Compound	Method	Remark	ΔV_th [V]
amorphous SiO2/HfO2 with an oxide layer of 50% In and 50% Te	ML-r2SCAN	a learned potential made the glass; this method failed a lab check; the HfO2 is largely crystalline	-0.430